Surrogate-model predictions

ML-predicted r2SCAN+rVV10 run on BP(111)A (F-43m) covered by WSe2(0001) (P63/mmc) finished: work of separation = 0.68 J/m²
ML-predicted r2SCAN+rVV10 run on R-3 Mo3Te4(01-12) on Fddd Sc2Te3(001) (remark: this method failed a lab check: work of separation) finished: work of separation = 0.46 J/m²